ML estimates for known or invented materials (not calculations)

With ML-r2SCAN+U, we obtain for Mg3SnO4 (P-3m1) a formation energy of -2.48 eV/atom.
With ML-r2SCAN+rVV10 with HSE06 band edges, we obtain for cubic SiGe (110) on β-BaO2H2 (001) a VBM of the film relative to the substrate of 3.08 eV.
With an ML model of the study of adsorption in HSE06 (starting from r2SCAN's structures), we obtain for Na7TaCr7AuO17 (100) (P2_1/c) an adsorption energy E_ads of CO calculated with the HSE06 hybrid functional of -0.89 eV.
Calculations on Y7Zr7Ti7In14Ga (P4/mmm) with ML-PBEsol yield a compression modulus of 88 GPa.
Calculations on AgAlTeS (I212121) with ML-r²SCAN yield a static k value of 9.1.
With ML-r2SCAN+rVV10, we obtain for K2MgSnS4 (P4/nbm) an estimated VBM–CBM gap of 2.73 eV.
Calculations on an Ag-on-Ga antisite in Ag2ScGaS4 (I-4) with ML-DD-RSH-CAM (remark: further charges may be stable) yield a transition level ε(0/-) measured from the VBM of 1.01 eV.
With ML-HSE06, we obtain for Cd2SiS4 (I-42m) an estimated VBM–CBM gap of 3.31 eV.
With ML-HSE06, we obtain for Ca6Bi2S3 (C2/m) an estimated VBM–CBM gap of 0.22 eV.
With ML-r2SCAN+rVV10, we obtain for Zn2Co3O8 (P4332) an average lattice thermal conductivity κL at 300 K without isotope scattering (Boltzmann transport equation, r2SCAN) of 18.7 W/(m K).
Calculations on glassy As39Se46S15 (at.%) with ML-HSE06 (remark: a learned potential made the glass) yield an estimated energy gap excluding band tails of 2.26 eV.
Calculations on amorphous Si25Ge19As30S26 with ML-r2SCAN+rVV10 (remark: a learned potential made the glass) yield an E of 42.9 GPa.
Calculations on La17TiV6O36 (P1) with ML-r²SCAN yield a formation energy of -3.44 eV/atom.
With ML-r2SCAN+U, we obtain for Ni6Ge6WO18 (Cc) (remark: without LO-TO splitting) a maximum zone-center phonon frequency (no LO-TO splitting) of 837 1/cm.
With ML-r2SCAN+U+rVV10, we obtain for TiGe6SeTcF24 (P-1) a compression modulus of 16.5 GPa.
Calculations on Cu5Ni4In (P4/m) with ML-r²SCAN yield an elastic shear modulus of 61 GPa.
With ML-HSE06 + spin-orbit coupling, we obtain for the CdSTe (Te content 93.75%)/Hg0.3125Mg0.6875Se0.1875Te0.8125 heterojunction on a (001) MgSe0.3125Te0.6875 substrate (remark: this method failed a lab check) a VBM of the first layer relative to the second layer of 0.36 eV.
With ML-r2SCAN+rVV10, we obtain for glassy Hf14Ge17As69 (at.%) (remark: a learned potential made the glass) an E of 51.8 GPa.
With ML-r²SCAN, we obtain for Ca4Ir3Si20 (211) (Pm-3n) a γ_surf of 1.11 J m⁻².
With ML-r²SCAN, we obtain for crystalline Cd on top of amorphous HfO2 (remark: a learned potential made the glass) an ideal work of separation with unrelaxed surfaces of 0.39 J m⁻².
Calculations on infinite-layer BaCuO2 with ML-HSE06 yield a me* of 0.64 m_0.
With ML-r²SCAN, we obtain for Ta2Co2Si (P4/mbm) an ωp of 2.27 eV.
Calculations on F substituting for Se in beta-K2SO4-type Tl2SeO4 with ML-DD-RSH-CAM (remark: further charges may be stable) yield a transition level ε(+/0) measured from the VBM of 2.34 eV.
With ML-r²SCAN, we obtain for CuZn3(CO3)4 (R32) a me* of 13.4 m_0.